{"formula": "monolayer PtS2 on TaC(100)", "xc": "ML-r2SCAN+rVV10", "ideal work of separation (unrelaxed) [J/m^2]": 1.27}
{"formula": "Cu4MnSi2S7", "sg": "C2", "xc": "ML-r2SCAN and PBEsol+U", "ε(0)": 10.0}
{"formula": "Lu3Ti3HgB8C", "sg": "R3m", "xc": "ML-DFT-r2SCAN", "intrinsic resistivity at 300 K [μΩ·cm]": 20.4}
{"formula": "NaFe4N4", "sg": "No. 164", "xc": "ML-DFT-r2SCAN", "formation energy per atom [eV atom⁻¹]": -0.13}
{"formula": "ordered Rb2Al0.75Ga0.25I5", "sg": "No. 58", "xc": "ML-DFT-HSE06", "predicted Eg [eV]": 2.81}
{"formula": "trigonal Pr2O3 (0001)/Li2O (111)", "xc": "ML-r2SCAN+rVV10 with HSE06 band edges", "remark": "4f levels left out", "valence band discontinuity ΔEv (positive if higher in Pr2O3) [eV]": -0.68}
{"formula": "orthorhombic BaTiO3 (100) covered by c-BN (110)", "xc": "ML-r2SCAN+rVV10", "remark": "this method failed a lab check", "W_sep [J/m^2]": 1.28}
{"formula": "Be4Ta2Se9", "sg": "No. 165", "case": "neutral Se vacancy, at the Se-rich extreme", "xc": "ML-DFT-r2SCAN", "formation energy E_f [eV]": 2.71}
{"formula": "BaPr2Mo4O16", "sg": "C2/c", "xc": "ML-DFT-r2SCAN", "hole effective mass mp* [m₀]": 6.7}
{"formula": "MnCo3Ni4AsP12", "sg": "No. 72", "xc": "ML-DFT-r2SCAN", "intrinsic resistivity at 300 K [μΩ·cm]": 49}
{"formula": "S-Ga glass (44 at.% Ga, balance S)", "xc": "ML-DFT-HSE06", "remark": "a learned potential made the glass", "predicted bandgap without tail states [eV]": 3.09}
{"formula": "lanthanum sulfide(010) surface", "sg": "No. 12", "case": "from the bulk band edges", "xc": "ML-DFT-r2SCAN", "ionization potential [eV]": 4.98}
{"formula": "SrIr2Bi2", "sg": "No. 154", "case": "temperature: 300", "xc": "ML-r2SCAN+rVV10", "average LTC at 300 K excluding isotope scattering, from r2SCAN Boltzmann transport calculations [W/(m·K)]": 1.47}
{"formula": "Ge-S-Te glass (31 at.% S and 8 at.% Te, balance Ge)", "xc": "ML-r2SCAN+rVV10", "remark": "a learned potential made the glass", "energy of formation ΔEf [eV atom⁻¹]": -0.03}
{"formula": "AgGa(51-1) surface", "sg": "No. 12", "xc": "ML-r2SCAN+rVV10", "work function φ [eV]": 4.44}
{"formula": "Rh3CuB2", "sg": "C2/m", "xc": "ML-DFT-r2SCAN", "formation energy per atom [eV atom⁻¹]": -0.30}
{"formula": "La10Sc5Al5In2", "sg": "No. 111", "xc": "ML-DFT-r2SCAN", "shear modulus [GPa]": 26.0}
{"formula": "Ga2O3", "sg": "P31c", "case": "(10-10) surface", "xc": "ML-r2SCAN+rVV10", "ionization potential [eV]": 7.32}
{"formula": "PdCoO2 (01-15) covered by Pd5B2 (100)", "xc": "ML-r2SCAN+rVV10", "remark": "this method failed a lab check", "W_sep [J/m^2]": 2.77}
{"formula": "gallium nitride", "sg": "No. 194", "case": "V_N migration, path: the easiest", "xc": "ML-r2SCAN on a learned potential's paths", "activation energy for migration [eV]": 2.36}
{"formula": "CuZn (110)–KMgF3 (110) (cubic perovskite structure) interface", "xc": "ML-r2SCAN+rVV10 with HSE06 band edges", "n-type SBH [eV]": 3.46}
{"formula": "LaPd5Ga", "sg": "No. 123", "xc": "ML-DFT-r2SCAN", "shear modulus [GPa]": 41.5}
{"formula": "c-BN (001)/TiS interface", "xc": "ML-r2SCAN with HSE06 band edges", "remark": "this method failed a lab check", "n-type SBH [eV]": 3.22}
{"formula": "C6H8IN3O2", "sg": "No. 2", "xc": "ML-DFT-r2SCAN", "mean linear CTE at 300 K [10⁻⁶/K]": 23.5}
{"formula": "Ca2SnO4 (010)/Se (10-10)", "xc": "ML-r2SCAN+rVV10 with HSE06 band edges", "valence band discontinuity ΔEv (positive if higher in Ca2SnO4) [eV]": -2.06}
{"formula": "GaAs/In0.125Al0.75Ga0.125As heterojunction, strained to GaAs (110)", "xc": "ML-HSE06 + SOC", "remark": "this method failed a lab check", "conduction band discontinuity ΔEc (positive if higher in In0.125Al0.75Ga0.125As) [eV]": 0.16}
{"formula": "NiCrTe4", "sg": "No. 12", "xc": "ML-DFT-r2SCAN", "predicted Eg [eV]": 0.00}
{"formula": "Li3LaN2(111) surface", "sg": "No. 206", "xc": "ML-r2SCAN+rVV10", "γ_surf [J/m^2]": 0.84}
{"formula": "Ca3TiHf4O20", "sg": "No. 9", "xc": "ML-DFT-r2SCAN", "formation energy per atom [eV atom⁻¹]": -2.59}
{"formula": "PdNi2", "sg": "No. 12", "xc": "ML-DFT-r2SCAN", "predicted Eg [eV]": 0.00}
{"formula": "Sc2Se3 (001)/SrZn2As2 (0001)", "xc": "ML-r2SCAN+rVV10 with HSE06 band edges", "valence band discontinuity ΔEv (positive if higher in Sc2Se3) [eV]": -0.71}
{"formula": "Mg5Zn5Se8S2", "sg": "Cm", "xc": "ML-r2SCANh", "remark": "without LO-TO splitting", "ω_max(Γ) [cm-1]": 356}